# Estimates from a network trained on simulations for real and hypothetical materials

When Cd hopping between interstitial positions in HgCd3S4 (mercury cadmium sulfide) [P-43m] (ion charge: 2, path: the easiest) is calculated with ML-HSE06 on a learned potential's paths, the migration energy is 0.6 eV.
When Ca vacancy diffusion in Ca2Mn(VO4)2 [P21/c] (ion charge: 2, path: the easiest) is calculated with ML-HSE06 on a learned potential's paths, the migration energy is 1.3 eV.
We ran ML-HSE06 on a learned potential's paths on Ba migration by the vacancy mechanism in Ba2ZnAs2 [Ibam] (charge: 2, path: the easiest) and found that its migration energy is 0.8 eV.
We ran ML-HSE06 on a learned potential's paths on Tl hopping between interstitial positions in thallium(III) fluoride (TlF3) [Pnma] (ion charge: 2, path: the easiest) and found that its migration energy is 0.7 eV.
When Al migration by the interstitial mechanism in Y2Al2CdTe7 [P-1] (charge: 2, path: the easiest) is calculated with ML-r2SCAN on a learned potential's paths, the migration energy is 0.8 eV.
We ran ML-HSE06 on a learned potential's paths on Ba vacancy diffusion in Ba2Ta2WO10 (barium tantalum tungsten oxide) [Pbca] (ion charge: 2, path: the easiest) and found that its migration energy is 1.6 eV.
We ran ML-r2SCAN+rVV10 on a learned potential's paths on Te migration by the interstitial mechanism in Ge2TeCl3 [P3m1] (path: the easiest) and found that its migration energy is 0.4 eV.
We ran ML-r2SCAN on a learned potential's paths on Al vacancy diffusion in NbTcAl intermetallic [P4/nmm] (path: the easiest) and found that its migration energy is 1.1 eV.
When Zn vacancy diffusion in Zn4Te3S [P-43m] (ion charge: 2, path: the easiest) is calculated with ML-HSE06 on a learned potential's paths, the migration energy is 1.0 eV.
When Sb vacancy diffusion in Y2Sn3Sb8As [P-1] (path: the easiest) is calculated with ML-r2SCAN+rVV10 on a learned potential's paths, the migration energy is 0.6 eV.
When C vacancy diffusion in molybdenum monocarbide (MoC) [P-6m2] (path: the easiest) is calculated with ML-r2SCAN on a learned potential's paths, the migration energy is 3.3 eV.
We ran ML-r2SCAN on a learned potential's paths on O vacancy diffusion in Cd2Ti7O16 (cadmium titanium oxide) [R-3] (ion charge: -2, path: the easiest) and found that its migration energy is 0.9 eV.